Surrogate-model predictions

When Dy(10-10) covered by Re(0001) is calculated with estimated r²SCAN+rVV10, the separation work is 3.6 J/m².